According to ML-r²SCAN, from the Fermi surface, tetragonal Hf4N4Zr (I4/m) has an average plasma frequency of 4.23 eV. At the ML-DFT-r2SCAN level, hexagonal IrSb2Sc6 (P-62m) shows a plasma frequency of 2.00 eV. At the ML-r²SCAN, from the Fermi surface level, trigonal In9Zr2 (P-3m1) shows an average plasma frequency of 4.27 eV. At the ML-DFT-r2SCAN level, YFe6Co6 (Immm) shows a plasma frequency of 4.25 eV.